- Zn(0001) on Ni2Si(100) (Co2Si structure): ML-r2SCAN+rVV10 (remark: this method failed a lab check) ideal work of separation (W_sep) 2.4 J m⁻²
- Li5Mo4Ta5Ti10 (C2/c): ML-r2SCAN+rVV10 bulk modulus K 99 GPa
- Pd2MnSb (I4/mmm): ML-r2SCAN, from the Fermi surface mean intraband plasma frequency 4.8 eV
- Au4FP2Y (Cmmm): ML-r2SCAN+rVV10 bulk modulus K 105 GPa
- amorphous SiO2–HfO2 dielectric stack incorporating a layer of Pa–Po–O with cation fractions of 75% Pa and 25% Po: ML-r2SCAN meta-GGA (remark: a learned potential made the glass; this method failed a lab check; the HfO2 is largely crystalline) Vth shift -0.61 V
- amorphous As10Ge9Si10Te71: ML-r2SCAN+D3 (remark: a learned potential made the glass) formation energy E_f 0.1 eV/atom
- S2Se10Ta5Ti (Imma), Se diffusion via vacancies, path: the easiest: ML-r2SCAN+rVV10 on a learned potential's paths migration energy barrier 1.4 eV
- In0.25Al0.1875Ga0.5625As/Al0.4375Ga0.5625As0.75P0.25 heterojunction on a (001) In0.0625Al0.9375As substrate: ML-HSE06 + spin-orbit coupling (remark: this method failed a lab check) valence band offset of In0.25Al0.1875Ga0.5625As with respect to Al0.4375Ga0.5625As0.75P0.25 0.2 eV